{"formula": "SmLiO2", "sg": "P21/c", "xc": "ML-r2SCAN", "remark": "without LO-TO splitting", "ω_max(Γ) [cm^-1]": 620}
{"formula": "TiLa2CaO6", "sg": "P21/c", "xc": "ML-HSE06", "remark": "without LO-TO splitting", "ω_max(Γ) [cm^-1]": 686}
{"formula": "Li3CoC6O12", "sg": "R-3", "xc": "ML-r2SCAN+U", "remark": "without LO-TO splitting", "ω_max(Γ) [cm^-1]": 1705}
{"formula": "InAl3Y4Li8S16", "sg": "Cc", "xc": "ML-r2SCAN", "remark": "without LO-TO splitting", "ω_max(Γ) [cm^-1]": 491}
{"formula": "Mg6Ca3GeC2O15", "sg": "I-4m2", "xc": "ML-r2SCAN0", "remark": "without LO-TO splitting", "ω_max(Γ) [cm^-1]": 1609}
{"formula": "BiSeO5", "sg": "P1", "xc": "ML-r2SCAN+rVV10", "remark": "without LO-TO splitting", "ω_max(Γ) [cm^-1]": 919}
{"formula": "Zr3SnN2", "sg": "P63/mmc", "xc": "ML-r2SCAN", "remark": "without LO-TO splitting", "ω_max(Γ) [cm^-1]": 499}
{"formula": "Nb3Ti3Zr2", "sg": "Immm", "xc": "ML-r2SCAN", "remark": "without LO-TO splitting", "ω_max(Γ) [cm^-1]": 242}
{"formula": "SnSrLi2Se4", "sg": "I-42m", "xc": "ML-r2SCANh", "remark": "without LO-TO splitting", "ω_max(Γ) [cm^-1]": 327}
{"formula": "NaV3O6", "sg": "P-1", "xc": "ML-r2SCAN+U", "remark": "without LO-TO splitting", "ω_max(Γ) [cm^-1]": 776}
{"formula": "AgGaSn2Se6", "sg": "Cc", "xc": "ML-HSEsol", "remark": "without LO-TO splitting", "ω_max(Γ) [cm^-1]": 276}
{"formula": "MoTaTiO6", "sg": "P-31c", "xc": "ML-r2SCAN+U", "remark": "without LO-TO splitting", "ω_max(Γ) [cm^-1]": 777}
{"formula": "KGeNbO5", "sg": "P-1", "xc": "ML-r2SCAN+U", "remark": "without LO-TO splitting", "ω_max(Γ) [cm^-1]": 946}
{"formula": "TbBi2O4I", "sg": "P4/mmm", "xc": "ML-r2SCAN", "remark": "without LO-TO splitting", "ω_max(Γ) [cm^-1]": 529}
{"formula": "NiAl2O5", "sg": "P21/c", "xc": "ML-r2SCAN+U", "remark": "without LO-TO splitting", "ω_max(Γ) [cm^-1]": 826}
{"formula": "ZnCd3P8", "sg": "P21", "xc": "ML-r2SCAN+rVV10", "remark": "without LO-TO splitting", "ω_max(Γ) [cm^-1]": 476}
{"formula": "SnCdK2TeSeO2", "sg": "P1", "xc": "ML-r2SCANh", "remark": "without LO-TO splitting", "ω_max(Γ) [cm^-1]": 630}
{"formula": "Lu4Si7PtO21", "sg": "C2", "xc": "ML-r2SCAN", "remark": "without LO-TO splitting", "ω_max(Γ) [cm^-1]": 1133}
{"formula": "Sn6CaGe7S14", "sg": "R3", "xc": "ML-r2SCAN+rVV10", "remark": "without LO-TO splitting", "ω_max(Γ) [cm^-1]": 331}
{"formula": "NaCu2VS4", "sg": "Ama2", "xc": "ML-r2SCAN", "remark": "without LO-TO splitting", "ω_max(Γ) [cm^-1]": 478}
{"formula": "LaVO4", "sg": "I41/amd", "xc": "ML-r2SCAN", "remark": "without LO-TO splitting", "ω_max(Γ) [cm^-1]": 885}
{"formula": "KB3Si8", "sg": "P21/m", "xc": "ML-r2SCAN", "remark": "without LO-TO splitting", "ω_max(Γ) [cm^-1]": 696}
{"formula": "LiBiPo2", "sg": "P3m1", "xc": "ML-r2SCAN", "remark": "without LO-TO splitting", "ω_max(Γ) [cm^-1]": 261}
{"formula": "C11H9BrO4", "sg": "P21", "xc": "ML-HSE06", "remark": "without LO-TO splitting", "ω_max(Γ) [cm^-1]": 3212}
{"formula": "strontium tungsten oxide", "sg": "I41/a", "xc": "ML-HSE06", "remark": "without LO-TO splitting", "ω_max(Γ) [cm^-1]": 950}
{"formula": "Y2LiNa5F12", "sg": "R3", "xc": "ML-r2SCAN", "remark": "without LO-TO splitting", "ω_max(Γ) [cm^-1]": 505}
{"formula": "Ca7MnV3OsO18", "sg": "Pmmm", "xc": "ML-r2SCAN+U", "remark": "without LO-TO splitting", "ω_max(Γ) [cm^-1]": 832}
{"formula": "SnAl2Ca2O7", "sg": "P21", "xc": "ML-r2SCAN", "remark": "without LO-TO splitting", "ω_max(Γ) [cm^-1]": 874}
{"formula": "ZnBaGeS4", "sg": "Ama2", "xc": "ML-r2SCAN+rVV10", "remark": "without LO-TO splitting", "ω_max(Γ) [cm^-1]": 414}
{"formula": "Ga2Ag2SeS3", "sg": "C2", "xc": "ML-r2SCAN+rVV10", "remark": "without LO-TO splitting", "ω_max(Γ) [cm^-1]": 354}
{"formula": "C3H5N9O4", "sg": "P21/m", "xc": "ML-r2SCAN+rVV10", "remark": "without LO-TO splitting", "ω_max(Γ) [cm^-1]": 3264}
{"formula": "FrMnCl3", "sg": "P63/mmc", "xc": "ML-r2SCAN+U+rVV10", "remark": "without LO-TO splitting", "ω_max(Γ) [cm^-1]": 274}